Output of a DFT surrogate for real and hypothetical materials (not calculations):

[ML-DFT (r2SCAN)] trigonal Ta8Cu2O21 (space group No. 163): static dielectric constant ε_0 = 48.6
[ML-HSE06+SOC] In0.3125Al0.0625Ga0.625P/Ga0.3125Al0.6875P (substrate: InP(110)) (remark: this method failed a lab check): CBO (Al0.6875Ga0.3125P − In0.3125Al0.0625Ga0.625P) = 0.03 eV
[ML-HSE06+SOC] In0.625Al0.0625Ga0.3125P/Al0.4375Ga0.5625As0.0625Sb0.9375 (substrate: Al0.9375Ga0.0625Sb(001)) (remark: this method failed a lab check): CBO (Al0.4375Ga0.5625As0.0625Sb0.9375 − In0.625Al0.0625Ga0.3125P) = 0.79 eV
[ML-hybrid DFT (HSE06)] triclinic Cr3Mg2O8(001) slab (space group No. 2), from the bulk band edges: ionization energy = 6.66 eV
[ML-DFT (r2SCAN)] melt-quenched amorphous Ni0.42Al0.37P0.21 (remark: a learned potential made the glass): density = 5.21 g/cm³
[ML-DFT (r2SCAN)] cubic Ca3NiS4 (space group No. 221): static dielectric constant ε_0 = 17.0
[ML-DFT (r2SCAN)] CuHfSnO5 (space group P212121), (010) surface: ionization energy = 6.52 eV
[ML-r2SCAN with HSE06's shift] amorphous Y50Co29Ta21 oxide (remark: a learned potential made the glass; this method failed a lab check): predicted Tauc band gap = 4.40 eV
[an ML model of a dielectric-dependent hybrid+SOC] β-Al1.5In0.5O3/β-Ga2O3 on β-AlGaO3(010) (remark: this method failed a lab check): CBO (β-Ga2O3 − β-Al1.5In0.5O3) = -0.78 eV
[ML-DFT (r2SCAN)] monoclinic In2Sr3As4 (space group No. 15): CBM effective mass = 0.172 mₑ
[ML-DFT (r2SCAN)] orthorhombic Cr2ScS4 (space group No. 74): bare plasma frequency ω_pl = 1.54 eV
[ML-DFT (r2SCAN)] tetragonal InRh2Y(101) slab (space group No. 123): electron work function = 3.73 eV
[ML-r2SCAN+rVV10] tetragonal Na14CsFrI4(215) slab (space group No. 123): electron work function = 2.39 eV
[ML-r2SCAN with HSE06 band edges] GaN (space group P42/mnm), Ti on Ga's site (remark: further charges may be stable): (+1/0) donor level above the valence band = 2.87 eV
[ML-HSE06+D3] tetragonal NiMg2Ge3Te6 (space group No. 122): predicted band gap = 0.85 eV
[ML-DFT (r2SCAN)] Na3NbO4 (space group C2/m): orientation-averaged linear expansion coefficient α(300 K) = 22.0 ppm/K
[ML-r2SCAN with HSE06's shift] amorphous Sb32Si19Te34Se15 (remark: a learned potential made the glass; this method failed a lab check): predicted Tauc band gap = 0.84 eV
[ML-DFT (r2SCAN)] Y3MgC3 (space group Pmma), (111) surface: adsorption energy E_ads of H at the r2SCAN level = -1.15 eV
[ML-r2SCAN+rVV10] hexagonal AuSrAs(10-12) slab (space group No. 194): electron work function = 3.37 eV
[ML-r2SCAN+U] cubic SnAmCrEuO6 (space group No. 216): shear modulus = 88 GPa
[ML-r2SCAN+rVV10] C5H5NO3SZn (space group P21/c): predicted band gap = 3.26 eV
[ML-DFT (r2SCAN)] orthorhombic Sn8IrLa4 (space group No. 25): bare plasma frequency ω_pl = 3.07 eV
[ML-r2SCAN+rVV10 with HSE06 band edges] tetragonal CdAg2GeS4 (space group No. 121), missing S atom (remark: further charges may be stable): (0/-1) acceptor level above the valence band = 1.43 eV
[ML-r2SCAN+rVV10] TiSi(110)–Pt(001) interface (remark: this method failed a lab check): reversible work per unit area to separate the interface into two free surfaces = 4.71 J m⁻²
[ML-r2SCAN+rVV10] triclinic In7CrCu16Cs8O32(1-11) slab (space group No. 1): specific surface energy = 0.74 J m⁻²
[ML-r2SCAN+rVV10] rhombohedral Zr2As2Te (space group No. 166): formation energy from the elements = -1.11 eV per atom
[ML-r2SCAN+rVV10] triclinic Tl4Hf2BrCl3F8 (space group No. 2): hole effective mass m_h* = 1.91 mₑ
[ML-hybrid DFT (HSE06)] monoclinic Sr2Si6O13 (space group No. 12): predicted band gap = 4.88 eV
[ML-DFT (r2SCAN)] trigonal AgNi8Y2As10 (space group No. 156) (remark: without LO-TO splitting): ω_max(Γ) = 290 cm^-1
[ML-r2SCAN+rVV10] Mo-terminated MoB2(0001)–Tl(0001) interface (remark: this method failed a lab check): reversible work per unit area to separate the interface into two free surfaces = 2.32 J m⁻²
[ML-DFT (r2SCAN)] monoclinic IrP4 (space group No. 14): bare plasma frequency ω_pl = 3.17 eV
[ML-DFT (r2SCAN)] Sc2In2Cu5Ag5Sb2 (space group I4/mmm): bare plasma frequency ω_pl = 4.10 eV